Surrogate-model predictions

β-gallium sesquioxide, substitutional aluminum on the gallium site next to chromium in an interstitial position ($\mathrm{Al_{Ga}}$–$\mathrm{Cr_{i}}$) by estimated HSE => pairing energy for ($\mathrm{Al_{Ga}}$-$\mathrm{Cr_{i}}$)$^{0}$ formed from $\mathrm{Al_{Ga}}^{0}$ + $\mathrm{Cr_{i}}^{0}$ (energy released on pairing) 0.02 eV
wurtzite aluminium nitride [P6$_3$mc, no. 186], substitutional arsenic on the nitrogen site next to hydrogen in an interstitial position ($\mathrm{As_{N}}$–$\mathrm{H_{i}}$) by ML-HSE => pairing energy for Fermi level at the conduction band minimum (energy released on pairing) 0.28 eV
bixbyite diindium trioxide, phosphorus hopping between interstitial positions, 3+ charge state by ML-predicted r²SCAN => migration barrier 1.65 eV
3C-silicon carbide, complex of a Ge substitutional on Si and a Mn substitutional on C by ML-estimated HSE (remark: shallow levels aren't counted) => double donor level (+/2+) above E$_v$ 0.54 eV